amorphous La66As34 oxide
functional: ML-r2SCAN with HSE06's shift
remark: a learned potential made the glass; this method failed a lab check
predicted Tauc gap: 5.09 eV

glassy Ti–Ge–Se (18 at.% Ti, 44 at.% Ge and 38 at.% Se)
functional: ML-r2SCAN with HSE06's shift
remark: a learned potential made the glass; this method failed a lab check
predicted Tauc gap: 1.09 eV

amorphous Zr66Ti27Ge7 oxide
functional: ML-r2SCAN with HSE06's shift
remark: a learned potential made the glass; this method failed a lab check
predicted Tauc gap: 4.41 eV

amorphous Ge16Se54Te30
functional: ML-r2SCAN with HSE06's shift
remark: a learned potential made the glass; this method failed a lab check
predicted Tauc gap: 1.11 eV

amorphous Co54Zr20Nb16Si10 oxide
functional: ML-r2SCAN with HSE06's shift
remark: a learned potential made the glass; this method failed a lab check
predicted Tauc gap: 4.14 eV

glassy SiGeYPOx (Si:Ge:Y:P = 32:31:25:12)
functional: ML-r2SCAN with HSE06's shift
remark: a learned potential made the glass; this method failed a lab check
predicted Tauc gap: 5.68 eV

amorphous Zr62Mo29Sc9 oxynitride with 50% N
functional: ML-r2SCAN with HSE06's shift
remark: a learned potential made the glass; this method failed a lab check
predicted Tauc gap: 2.92 eV

glassy silicon bismuth oxide (Bi/(Si+Bi) = 0.14)
functional: ML-r2SCAN with HSE06's shift
remark: a learned potential made the glass; this method failed a lab check
predicted Tauc gap: 5.22 eV

glassy Sn–In–Sb–S (18 at.% Sn, 6 at.% In, 5 at.% Sb and 71 at.% S)
functional: ML-r2SCAN with HSE06's shift
remark: a learned potential made the glass; this method failed a lab check
predicted Tauc gap: 1.41 eV

glassy AlPTaOx (Al:P:Ta = 64:20:16)
functional: ML-r2SCAN with HSE06's shift
remark: a learned potential made the glass; this method failed a lab check
predicted Tauc gap: 5.25 eV

amorphous La61Ta20Si11Hf8 oxide
functional: ML-r2SCAN with HSE06's shift
remark: a learned potential made the glass; this method failed a lab check
predicted Tauc gap: 5.24 eV

glassy Si-Mg-Y-O-N (cation ratio Si:Mg:Y = 49:40:11, N/(N+O) = 0.4)
functional: ML-r2SCAN with HSE06's shift
remark: a learned potential made the glass; this method failed a lab check
predicted Tauc gap: 4.76 eV

glassy As–Sb–Se (3 at.% As, 27 at.% Sb and 70 at.% Se)
functional: ML-r2SCAN with HSE06's shift
remark: a learned potential made the glass; this method failed a lab check
predicted Tauc gap: 1.23 eV

amorphous Ta75Ga25 oxide
functional: ML-r2SCAN with HSE06's shift
remark: a learned potential made the glass; this method failed a lab check
predicted Tauc gap: 4.77 eV

glassy Na–Te (36 at.% Na and 64 at.% Te)
functional: ML-r2SCAN with HSE06's shift
remark: a learned potential made the glass; this method failed a lab check
predicted Tauc gap: 1.07 eV

glassy Ge–Sb–Te (47 at.% Ge, 34 at.% Sb and 19 at.% Te)
functional: ML-r2SCAN with HSE06's shift
remark: a learned potential made the glass; this method failed a lab check
predicted Tauc gap: 0.27 eV

glassy Hf-Si-Al-O-N (cation ratio Hf:Si:Al = 69:21:10, N/(N+O) = 0.5)
functional: ML-r2SCAN with HSE06's shift
remark: a learned potential made the glass; this method failed a lab check
predicted Tauc gap: 3.57 eV

amorphous Hf64Sr25Si11 oxide
functional: ML-r2SCAN with HSE06's shift
remark: a learned potential made the glass; this method failed a lab check
predicted Tauc gap: 5.63 eV

melt-quenched amorphous Ti–Sn–Ge–Sb (45 at.% Ti, 19 at.% Sn, 14 at.% Ge and 22 at.% Sb)
functional: ML-r2SCAN with HSE06's shift
remark: a learned potential made the glass; this method failed a lab check
predicted Tauc gap: 1.81 eV

glassy Y-Zr-Si-O-N (cation ratio Y:Zr:Si = 85:9:6, N/(N+O) = 0.5)
functional: ML-r2SCAN with HSE06's shift
remark: a learned potential made the glass; this method failed a lab check
predicted Tauc gap: 3.08 eV

glassy magnesium calcium oxide (Ca/(Mg+Ca) = 0.36)
functional: ML-r2SCAN with HSE06's shift
remark: a learned potential made the glass; this method failed a lab check
predicted Tauc gap: 4.34 eV

amorphous Co86Hf14 oxide
functional: ML-r2SCAN with HSE06's shift
remark: a learned potential made the glass; this method failed a lab check
predicted Tauc gap: 3.80 eV

glassy As–Sb–Te–Se (12 at.% As, 9 at.% Sb, 43 at.% Te and 36 at.% Se)
functional: ML-r2SCAN with HSE06's shift
remark: a learned potential made the glass; this method failed a lab check
predicted Tauc gap: 0.79 eV

glassy Sb–Te–Se (48 at.% Sb, 32 at.% Te and 20 at.% Se)
functional: ML-r2SCAN with HSE06's shift
remark: a learned potential made the glass; this method failed a lab check
predicted Tauc gap: 0.64 eV